Estimated by a model fitted to DFT

Task: estimate the estimated r2SCAN+rVV10 result for a film of TmAu(110) [Pm-3m] on CdSnAs₂(110) [I-42d] (remark: this method failed a lab check: work of separation).
Answer: work of separation 1.82 J/m²

Task: estimate the estimated r2SCAN+rVV10 result for a film of Cr(100) [Im-3m] on Dy₂O₃(110) [Ia-3] (remark: this method failed a lab check: work of separation).
Answer: work of separation 1.87 J/m²

Task: estimate the estimated r2SCAN+rVV10 result for a film of CaZrO₃(001) [Pnma] on Ba₃Nb₂O₈(01-12) [R-3m].
Answer: work of separation 1.31 J/m²

Task: estimate the estimated r2SCAN+rVV10 result for a film of Cu₃Ge(100) [Pmmn] on BaSnO₃(110) [Pm-3m] (remark: this method failed a lab check: work of separation).
Answer: work of separation 1.25 J/m²

Task: estimate the estimated r2SCAN+rVV10 result for a film of ZrTe₅(010) [Cmcm] on CdS(10-10) [P6₃mc] (remark: this method failed a lab check: work of separation).
Answer: work of separation 0.27 J/m²

Q: What does estimated r2SCAN+rVV10 give for a film of Pb(111) [Fm-3m] on Y₂Si₂O₇(010) [C2/m] (remark: this method failed a lab check: work of separation)?
A: The work of separation is 0.72 J/m².

Q: What does estimated r2SCAN+rVV10 give for a film of TaS₂(0001) [P6₃/mmc] on Fe(110) [Im-3m]?
A: The work of separation is 2.12 J/m².

Task: estimate the estimated r2SCAN+rVV10 result for Cmc21 MoP2(010) on P2/c ScNbO4(010) (remark: this method failed a lab check: work of separation).
Answer: work of separation 0.53 J/m²

Task: estimate the estimated r2SCAN+rVV10 result for a film of NbRh₃(100) [Pm-3m] on Cu₂ZnSnS₄(100) [I-4] (remark: this method failed a lab check: work of separation).
Answer: work of separation 2.91 J/m²

Task: estimate the estimated r2SCAN+rVV10 result for a film of NaTmS₂(0001) [R-3m] on YOF(0001) [R-3m].
Answer: work of separation 0.4 J/m²

Q: What does estimated r2SCAN+rVV10 give for Sr(111) in contact with Li₃PO₄(010) (remark: this method failed a lab check: a work of adhesion's change between two substrates)?
A: The work of separation is 0.44 J/m².

Q: What does estimated r2SCAN+rVV10 give for a film of CoSi(110) [P2₁3] on PdSb₂(110) [Pa-3]?
A: The work of separation is 2.26 J/m².

Task: estimate the estimated r2SCAN+rVV10 result for a film of PrB₆(111) [Pm-3m] on ThRh₃(111) [Pm-3m].
Answer: work of separation 3.87 J/m²

Task: estimate the estimated r2SCAN+rVV10 result for a film of Mn₂Au(110) [I4/mmm] on Si₂CN₄(100) [Aea2] (remark: this method failed a lab check: work of separation).
Answer: work of separation 1.47 J/m²

Q: What does estimated r2SCAN+rVV10 give for a film of RuGe(100) [P2₁3] on Zr₃GeO₈(001) [I-42m]?
A: The work of separation is 1.74 J/m².

Q: What does estimated r2SCAN+rVV10 give for Pd(111) in contact with V₂C(110) (remark: this method has passed no lab check, and failed one on pairs that react)?
A: The work of separation is 4.48 J/m².